| Compound | Symmetry | Method | Lightness (L*) |
|---|---|---|---|
| CaWIr2 | C2 | ML-DFT (r2SCAN) | 76 |
| Ni₃Pt₄Sc₂Si | P2/m | ML-DFT (r2SCAN) | 80 |
| GeSiY₂Zn₂ | R3m | ML-DFT (r2SCAN) | 76 |
| Fe₃Ga₂Mn₂Ru₂TaY | P4̄m2 | ML-DFT (r2SCAN) | 78 |
| GePtZn | I4mm | ML-DFT (r2SCAN) | 80 |
| Fe₄Pt₃ | I4/mmm | ML-DFT (r2SCAN) | 82 |
| GaRhZn₂ | P6₃/mmc | ML-DFT (r2SCAN) | 73 |
| Al₂IrLaZn | P4/nmm | ML-DFT (r2SCAN) | 79 |
| Ba2Sr4Zn3Ga12Ge9 | P-43m | ML-DFT (r2SCAN) | 81 |
| ZnPdSi2 | Pmc21 | ML-DFT (r2SCAN) | 78 |
| Ba4RhSiZn2 | P-6m2 | ML-r2SCAN+rVV10 | 74 |
| FeMn₃Pd₄ | Cmmm | ML-DFT (r2SCAN) | 82 |
| BeGaTa₄ | P4/mcc | ML-DFT (r2SCAN) | 78 |
| Ti3Ta2N6 | I4/mmm | ML-DFT (r2SCAN) | 61 |
| NdP₂Ru₂ | I4/mmm | ML-DFT (r2SCAN) | 72 |
| N₂Nb | I4₁/amd | ML-DFT (r2SCAN) | 71 |
| Au₂CaRh₂Sr₂Zn₆ | P2₁/c | ML-DFT (r2SCAN) | 80 |
| Cr₃Mo₂V | Cmmm | ML-DFT (r2SCAN) | 82 |
| BiCdO₃ | Fm3̄m | ML-DFT (r2SCAN) | 47 |
| MnTa₄Zr₃ | P4/mmm | ML-DFT (r2SCAN) | 79 |
| Co2MnIr | I-4m2 | ML-DFT (r2SCAN) | 83 |
| Pd3Pb | Pm-3m | ML-DFT (r2SCAN) | 86 |
| La9Zn36InMo2 | P4/mmm | ML-DFT (r2SCAN) | 83 |
| AsBa₂Zn₇ | P4̄m2 | ML-DFT (r2SCAN) | 80 |
| ThRuH2 | P-6m2 | ML-DFT (r2SCAN) | 78 |
| CrDy₄Ga₁₂Rh₂Sn₂ | P1 | ML-DFT (r2SCAN) | 80 |
| AsBiCuTe | R3̄m | ML-r2SCAN+rVV10 | 67 |
| Ag₃Ba₄ | I4̄3d | ML-DFT (r2SCAN) | 71 |
| Co₉Mn₅Si₂Zr₂ | Immm | ML-DFT (r2SCAN) | 77 |
| Ge₄Ni₇Y₃ | C2/m | ML-DFT (r2SCAN) | 78 |
| Ta2Cu3Co | R-3m | ML-DFT (r2SCAN) | 80 |
| BeC₂Zr₄ | Cmcm | ML-DFT (r2SCAN) | 70 |